Predictions of a model fitted to DFT for real and hypothetical materials (not calculations)

When BiCO3F in Amm2 is calculated with ML-r2SCAN meta-GGA, the effective hole mass is 1.9 m0.